Estimates for ideal, clean interfaces

ML-estimated r²SCAN+rVV10 gives Hf₅Te₄ (100) on top of CaZnF₄ (001) (remark: this method failed a lab check: work of separation) an interfacial work of separation of 0.75 J/m².